monoclinic CuPtS₂ (#12) by ML-r²SCAN => bulk modulus 85 GPa
tetragonal Ag₃InTe₂Se₂ (#115) by ML-r²SCAN => bulk modulus 48.5 GPa
orthorhombic YPd₂In₅ (#71) by ML-r²SCAN => bulk modulus 81 GPa
hexagonal MgAuIn (#189) by ML-r²SCAN+rVV10 => bulk modulus 79 GPa